Surrogate-model predictions

| crystal | theory | remark | ideal work of separation [J m⁻²] |
|---|---|---|---|
| RuAl(110)/Ti-terminated Ti2SC(0001) | ML-predicted r2SCAN+rVV10 | this method has passed no lab check, and failed one on pairs that react | 4.8 |
| Fm-3m Al(100)/P4_2/mnm MoO2(101) interface | ML-predicted r2SCAN+rVV10 | - | 2.35 |
| Fm-3m NiSi2(110) on P63/mmc Nd(0001) | ML-predicted r2SCAN+rVV10 | - | 2.86 |
| P6/mmm BaAg5(11-21)/Fd-3m LuRh2(100) interface | ML-predicted r2SCAN+rVV10 | - | 2.57 |
| P4/mmm MnPt(101)/Pnma SrCaGe(001) interface | ML-predicted r2SCAN+rVV10 | this method failed a lab check: work of separation | 1.84 |
| Pnma BaCO3(001)/P-3m1 SrMg2N2(0001) interface | ML-predicted r2SCAN+rVV10 | - | 0.73 |
| Ir(111)/Al-terminated V2AlC(0001) | ML-predicted r2SCAN+rVV10 | this method has passed no lab check, and failed one on pairs that react | 5.01 |
| Pm-3m NdCd(110)/P-3m1 Nd2O2Se(0001) interface | ML-predicted r2SCAN+rVV10 | this method failed a lab check: work of separation | 1.2 |